Estimates, from a fitted model

# ML-estimated longitudinal sound velocity [km/s]; ML-estimated thermal conductivity [W/(cm K)]; ML-estimated enthalpy of formation from the elements [eV/atom]; ML-estimated volume per atom V₀ [Å³]; ML-estimated Young's modulus [GPa]
HfAsRh: 4.89 0.0480 -1.07 16.14 210
Ca1.08Zn0.92SiO4: 6.4 0.0258 -2.99 12.82 101
TiH4: 7.2 0.147 -0.17 6.60 85
Ca2ZnSb2: 4.09 0.0144 -0.86 28.0 61
NdCu4P3: 5.2 0.202 -0.54 15.08 139
Co0.86S0.04Te0.96: 3.92 0.094 -0.20 18.74 95
Cs0.94Rb0.06Br: 2.44 0.0073 -2.10 40.2 20.7
Na2Ga0.1Ge0.9S3: 4.00 0.0126 -1.04 23.3 30.5
Cu0.67Ag0.33InTe2: 3.41 0.0175 -0.31 30.6 47.1
Eu2CdSb2: 3.27 0.0096 -0.97 31.0 60
Fe0.9Ni0.1: 5.6 0.54 -0.01 11.92 182
KNbB2O6: 5.5 0.0327 -2.71 12.93 79
Mo2Si: 6.9 0.196 -0.37 14.34 329
Li3Al0.75Ga0.25N2: 8.7 0.055 -0.93 9.12 187
Zr1.12Pd0.049Ir0.931Sb0.9: 4.74 0.070 -1.00 20.3 177
Ca3Cr2S12Si3: 5.7 0.0140 -1.34 21.0 73